1. K-doped Mo at 900 K: ML-r2SCAN GB segregation free energy -2.24 eV
2. O-doped Ru at 550 K: ML-r2SCAN GB segregation free energy -1.47 eV
3. N-doped W at 550 K: ML-r2SCAN GB segregation free energy -2.86 eV
4. I-doped Cu at 450 K: ML-r2SCAN GB segregation free energy -1.31 eV
5. Pt-doped Al at 400 K: ML-r2SCAN GB segregation free energy -0.58 eV
6. Cd-doped Cu at 450 K: ML-r2SCAN GB segregation free energy -0.52 eV
7. fluorine in hexagonal close-packed cobalt at 650 K: ML-r2SCAN GB segregation free energy -1.13 eV
8. B-doped Au at 750 K: ML-r2SCAN GB segregation free energy -0.22 eV
9. Se-doped Cu at 700 K: ML-r2SCAN GB segregation free energy -0.80 eV
10. oxygen in hexagonal close-packed cobalt at 900 K: ML-r2SCAN GB segregation free energy -0.84 eV
11. H-doped Ag at 450 K: ML-r2SCAN GB segregation free energy -0.01 eV
12. Nb-doped Co at 800 K: ML-r2SCAN GB segregation free energy -0.54 eV